# Approximate values from a learned model (not calculations)

ML-r2SCAN+rVV10 run on amorphous La87Ni13 oxide (remark: a learned potential made the glass) finished: Young's modulus E = 77 GPa
ML-r2SCAN run on Ag2HgSiTe4 (Pmn21), (230) surface, from the bulk band edges finished: VBM depth below vacuum = 5.0 eV
ML-r2SCAN+rVV10 run on amorphous indium-germanium-antimony (9 at.% In, 26 at.% Ge and 65 at.% Sb) (remark: a learned potential made the glass) finished: mass density (ρ) = 6.0 g/cc
ML-r2SCAN run on TaNiScIr (Pmmm), neutral Ir monovacancy (VIr), iridium chemical potential at its upper limit finished: formation enthalpy = 2.9 eV
ML-HSE06 run on amorphous Ge29Si13Se40Ga18 (remark: a learned potential made the glass) finished: estimated band gap excluding tail states = 1.9 eV
ML-r2SCAN run on Sr2CaAlS4F (P4/mbm), (101) surface finished: specific surface energy = 0.6 J m⁻²
ML-r2SCAN run on amorphous Si32.4Ti3.3Sc1.1O43.6N19.6 (remark: a learned potential made the glass) finished: formation energy per atom = -2.3 eV per atom
ML-r2SCAN+rVV10 with HSE06 band edges run on CdCl2(0001) [R-3m] with a Ba3TiS5(001) [I4/mcm] overlayer finished: valence band offset ΔEv (positive if lower in CdCl2) = 4.0 eV
ML-r2SCAN+rVV10 run on CuZn(110) on Ti-ended Ti3SiC2(0001) (312 MAX structure) (remark: this method failed a lab check) finished: interfacial cleavage energy = 4.0 J m⁻²
ML-r2SCAN run on RuRhGa2 (P4/mmm), (110) face finished: work function φ = 4.8 eV
ML-r2SCAN+rVV10 run on Ba3Al2As4 (C2/c), (001) face finished: VBM depth below vacuum = 3.8 eV
ML-r2SCAN+rVV10 run on Ag(111)/ReO3(110) (rhenium trioxide type) interface (remark: this method failed a lab check) finished: interfacial cleavage energy = 0.7 J m⁻²
ML-r2SCAN run on La8In4Ge9Pt3Rh4 (Cccm) finished: estimated energy band gap = 0.0 eV
ML-r2SCAN run on body-centered cubic aluminum, isolated Ba solute atom finished: heat of solution with respect to the pure elemental solute = 3.1 eV
ML-r2SCAN run on ScCo4SnPd8 (C2/m) finished: electrical resistivity at 300 K = 16 μΩ cm
ML-r2SCAN+rVV10 run on amorphous Hf50Ta36Al10Zr4 oxide (remark: a learned potential made the glass) finished: mass density (ρ) = 8.2 g/cc
ML-r2SCAN run on Ba3Sr9Ga3FeO8 (Pnma) finished: shear modulus μ = 33 GPa
ML-r2SCAN+rVV10 run on amorphous Si48P28Na17Ba7 oxide (remark: a learned potential made the glass) finished: mass density (ρ) = 2.6 g/cc
ML-r2SCAN run on amorphous Al27.7Si7.2Ti3O62 (remark: a learned potential made the glass) finished: estimated energy gap including band tails = 3.2 eV
ML-r2SCAN with hybrid band edges run on amorphous Zr0.6Er0.4O1.8 on monolayer MoS2 (remark: a learned potential made the glass; this method failed a lab check; 4f levels left out) finished: conduction band offset (barrier for electrons) = 2.7 eV
ML-r2SCAN+rVV10 with HSE06 band edges run on LiAlSi(100) [F-43m] with a Ho2O3(110) [Ia-3] overlayer (remark: 4f levels left out) finished: valence band offset ΔEv (positive if lower in LiAlSi) = -4.2 eV
ML-r2SCAN with HSE06 band edges run on TiS on Si(111), with segregated Zn (remark: this method failed a lab check) finished: φBn = 0.4 eV
ML-r2SCAN+rVV10 run on amorphous SiB0.759C1.345N0.345 (2.850 g/cm3) (remark: a learned potential made the glass) finished: formation energy per atom = 0.0 eV per atom
ML-r2SCAN+rVV10 run on P (phosphorus) (P63/mmc), isolated Ca solute atom finished: heat of solution with respect to the pure elemental solute = -0.7 eV